## CdGaSbSe (space group R3m), Na on Cd's site, in the growth that favours it most
ML-r²SCAN+rVV10 with HSE06 band edges results
remark: further charges may be stable
defect formation energy at mid-gap: 0.80 eV

## GeSe (space group P-3m1)
ML-HSE06 results
estimated bandgap: 0.31 eV

## amorphous As75Sr25 oxynitride with 10% N
ML-r²SCAN results
remark: a learned potential made the glass
estimated electronic band gap taking tail states into account: 2.92 eV

## Co3CdZn12S16 (space group P1)
ML-DD-r²SCANH with spin-orbit coupling results
estimated bandgap: 3.08 eV

## LiY4ZnSi2 (space group P-1)
ML-r²SCAN results
incompressibility: 61 GPa

## CoMnB (space group Pbcm)
ML-r²SCAN+D4 results
estimated bandgap: 0.00 eV

## interface of Al0.0625Ga0.9375As0.5625Sb0.4375 with Al0.5Ga0.5Sb on a (001) InP substrate
ML-HSE06 with spin–orbit coupling results
remark: this method failed a lab check
conduction band offset ΔEc (positive if lower in Al0.0625Ga0.9375As0.5625Sb0.4375): 0.39 eV

## RbH3FAsO4 (space group Pna21)
ML-r²SCAN results
electron band mass: 0.62 m₀